# Neural-network predictions for possibly hypothetical materials (not first-principles results)

Compound & Space group & Theory & m$_e$* [m₀] \\
\hline
Ag2SiSe3 & P21/c & ML-r²SCAN & 0.20 \\
Ni$_2$InPO$_6$ & R3 & ML-r2SCAN+U & 0.4 \\
Rb$_2$TcBr$_2$Cl$_4$ & I4/mmm & ML-r2SCAN+rVV10 & 4 \\
SrCuScS$_3$ & P2$_1$/m & ML-r²SCAN & 0.6 \\
Ba$_6$Co$_5$O$_{15}$ & P1 & ML-r2SCAN+U & 26 \\
AlAsS$_4$ & P222 & ML-r2SCAN+rVV10 & 1.8 \\
Li$_2$H$_{10}$C$_{14}$Se$_3$S$_3$ & P2$_1$ & ML-r2SCAN+rVV10 & 4 \\
SrSb$_2$O$_4$ & C2/m & ML-r2SCAN+rVV10 & 1.0 \\
TiW(PO$_4$)$_3$ & R3c & ML-r2SCAN+U & 5 \\
La$_2$CdO$_4$ & Fd$\bar{3}$m & ML-r²SCAN & 0.4 \\
La15ScZr8O40 & P1 & ML-r2SCAN, without spin-orbit coupling, over all directions & 2.0 \\
Cs2Pd3US6 & Fmmm & ML-r2SCAN+rVV10 & 1.8 \\
Zn5MnO6 & C2/m & ML-r2SCAN+U & 0.23 \\
CsHfH$_2$Cl$_8$ & P$\bar{1}$ & ML-r2SCAN+rVV10 & 10 \\
Mg31HgSe31 & P4mm & ML-r2SCAN+rVV10, without spin-orbit coupling, over all directions & 0.4 \\
CuLuGaO4 & Imma & ML-r2SCAN+U & 3 \\